# A fitted model's guesses for known or invented materials

The Au–Li antisite pair in Au6GeLi5 (space group Immm) (charge: 0) was studied in ML-r²SCAN, where its energy cost of swapping two nearby atoms equals 0.47 eV.
The N–Mo antisite pair in MoNSc (space group Cmcm) (charge: 0) was studied in ML-r²SCAN, where its energy cost of swapping two nearby atoms equals 8.33 eV.
The N–S antisite pair in Be4N12P6S (space group I-43m) (charge: 0) was studied in ML-r²SCAN, where its energy cost of swapping two nearby atoms equals 5.09 eV.
Within ML-r²SCAN, Cr and Ga on each other's sites in SrCrGa3 (space group P63/mmc) (charge: 0) is found to have an energy cost of swapping two nearby atoms of 1.43 eV.
Within ML-r²SCAN, the Sb–Mg antisite pair in GeMg8Sb (space group P4mm) (charge: 0) is found to have an energy cost of swapping two nearby atoms of 1.68 eV.
Within ML-r²SCAN, the Co–Si antisite pair in Co2LaSi2 (space group I4/mmm) (charge: 0) is found to have an energy cost of swapping two nearby atoms of 2.56 eV.
The P–Cs antisite pair in Cs3PS4 (space group Pnma) (charge: 0) was studied in ML-r²SCAN+rVV10, where its energy cost of swapping two nearby atoms equals 3.61 eV.
Within ML-r²SCAN+rVV10, the Ga–S antisite pair in GaS (space group P6_3/mmc) (charge: 0) is found to have an energy cost of swapping two nearby atoms of 4.88 eV.
Within ML-r²SCAN, the Y–Ge antisite pair in Ge4Y5 (space group Pnma) (charge: 0) is found to have an energy cost of swapping two nearby atoms of 4.29 eV.
The Ba–Au antisite pair in Au2BaS4Si (space group P422) (charge: 0) was studied in ML-r²SCAN+rVV10, where its energy cost of swapping two nearby atoms equals 2.13 eV.
The Zr–Au antisite pair in Au5CuZr3 (space group I4mm) (charge: 0) was studied in ML-r²SCAN, where its energy cost of swapping two nearby atoms equals 2.23 eV.
Within ML-r²SCAN, the C–Al antisite pair in AlC2Hf4 (space group P6_3/mmc) (charge: 0) is found to have an energy cost of swapping two nearby atoms of 5.41 eV.